Output of a DFT surrogate for possibly hypothetical materials:

HoTeF (space group P4/nmm), at 300 K by ML-DFT (r2SCAN) => ρc_v 1.8 MJ/(m³ K)